Estimates from a network trained on simulations for real and hypothetical materials:

Q: What does ML-r2SCAN+U+rVV10 give for Cs2NaWCl6 (Fm-3m)?
A: The hole effective mass m$_h$* is 3.05 m_e.

Task: estimate the ML-r2SCAN+rVV10 result for Ba$_5$Zn$_2$As$_6$ (Pbam, orthorhombic).
Answer: isotopically pure average lattice thermal conductivity at room temperature (r2SCAN, BTE) 1.74 W/(m K)

Q: What does ML-r2SCAN+rVV10 give for orthorhombic FeAl$_3$Si$_2$(001) with a δ-Ni$_2$Si(100) overlayer (remark: this method failed a lab check)?
A: The work of separation W$_{sep}$ is 4.07 J/m^2.

Task: estimate the ML-DFT (r2SCAN) result for the (210) facet of Ti$_3$W (Fm$\bar{3}$m, cubic).
Answer: surface energy σ 2.16 J/m^2

Q: What does ML-r2SCAN+rVV10 give for K3AsS4 (Pnma)?
A: The bulk modulus B is 20.6 GPa.

Task: estimate the ML-r2SCAN with HSE06 band edges result for Sc on 6H-SiC(0001) (remark: this method failed a lab check).
Answer: electron barrier height 1.10 eV

Q: What does ML-r2SCAN+rVV10 with HSE06 band edges give for orthorhombic Ru$_5$Si$_3$(110) deposited on zircon-type GdVO$_4$(100) (remark: this method failed a lab check; 4f levels left out)?
A: The electron barrier height is 0.49 eV.

Task: estimate the ML-DFT (r2SCAN) result for glassy Al$_{0.54}$Si$_{0.35}$K$_{0.11}$O$_{1.565}$ (remark: a learned potential made the glass).
Answer: DC dielectric constant 6.20

Q: What does ML-HSE06 + SOC give for In0.0625Al0.25Ga0.6875As/In0.5625Ga0.4375P on GaAs(110) (remark: this method failed a lab check)?
A: The barrier height for electrons going from In$_{0.0625}$Al$_{0.25}$Ga$_{0.6875}$As to In$_{0.5625}$Ga$_{0.4375}$P is -0.03 eV.

Q: What does ML-DFT (r2SCAN) give for the (012) facet of RhPt$_3$Sr$_4$ (P2$_1$/m, monoclinic)?
A: The surface energy σ is 0.75 J/m^2.

Task: estimate the ML-DFT (r2SCAN) result for amorphous Si52Y25Sc15Ti8 oxide (remark: a learned potential made the glass).
Answer: estimated band gap including tail states 3.57 eV

Q: What does ML-DFT (r2SCAN) give for Ca$_7$GdTaTiSe$_3$O$_{10}$ (Imma, orthorhombic)?
A: The formation enthalpy is -3.04 eV/atom.

Task: estimate the ML-DFT (r2SCAN) result for Ba$_5$Pd$_6$Au$_4$ (Fmmm, orthorhombic).
Answer: electron-phonon resistivity at 300 K 39.0 uOhm cm

Q: What does ML-DFT (r2SCAN) give for HfGe2 on InAlAs2(110)?
A: The specific interface energy γ$_i$ is 0.62 J/m^2.

Q: What does ML-r2SCAN+rVV10 give for Cd$_3$HgSb$_8$O$_{24}$ (P$\bar{3}$1m, trigonal)?
A: The bulk modulus B is 142 GPa.

Task: estimate the ML-DFT (r2SCAN) result for CsSr3Sc4As4 (P4/nmm).
Answer: bulk modulus B 28.1 GPa